At the ML-HSE06+SOC level, the junction between silicon and Si0.125Ge0.84375Sn0.03125, coherently strained to (110)-oriented Ge (remark: this method failed a lab check) shows a conduction-band edge of the second layer above that of the first layer of 0.43 eV.
At the ML-HSE06+SOC level, the junction between cadmium selenide and Al0.5625Ga0.4375As0.125Sb0.875, coherently strained to (110)-oriented AlSb (remark: this method failed a lab check) shows a conduction-band edge of the second layer above that of the first layer of 1.05 eV.
According to ML-HSE06+SOC, GaAs0.3125Sb0.6875/GaAs0.625Sb0.375 on In0.625Al0.375As(001) (remark: this method failed a lab check) has a conduction-band edge of the second layer above that of the first layer of -0.21 eV.
At the ML-HSE06+SOC level, the junction between Si0.09375Ge0.8125Sn0.09375 and Si0.1875Ge0.75Sn0.0625, coherently strained to (001)-oriented InAs0.3125P0.6875 (remark: this method failed a lab check) shows a conduction-band edge of the second layer above that of the first layer of 0.09 eV.